Estimates, from a fitted model

ML-estimated thermal conductivity [W/m·K]:
Yb<sub>7</sub>Te: 1.14
Ca<sub>4</sub>ErBi<sub>3</sub>O<sub>10</sub>: 1.32
NbCl3O7: 2.18
Sr2YMoO6: 2.51
Ho3PO7: 1.99
Zn<sub>0.05</sub>TeHg<sub>0.95</sub>: 1.18
Cu<sub>0.88</sub>Ag<sub>0.1</sub>In<sub>0.96</sub>Al<sub>0.04</sub>Te<sub>2</sub>: 2.29
Y<sub>3</sub>AlMnTe<sub>7</sub> (P6<sub>3</sub>): 0.91
ReTm2: 12.6
Ce0.9Eu0.1O1.925: 7.3
AlSn<sub>2</sub>As: 11.9
KLi<sub>3</sub>Se<sub>2</sub>: 3.33
CsF<sub>0.97</sub>I<sub>0.03</sub> (Fm-3m): 0.77
TiSbFe (F-43m): 12.8
SiAg<sub>3</sub>P<sub>7</sub>: 1.60
Pb<sub>2</sub>Ag<sub>6</sub>Ge<sub>11</sub>O<sub>27</sub>: 1.87
Tl(NiTe)<sub>2</sub>: 12.4
BaAgBiSe<sub>3</sub>: 0.397
K<sub>2</sub>YLuF<sub>8</sub>: 2.74
YbBr: 1.68
NdAgO2: 4.73
LiYH4: 4.52
Tb<sub>2</sub>Si<sub>2</sub>Se<sub>7</sub>: 1.13
SrNb2As2O11: 2.04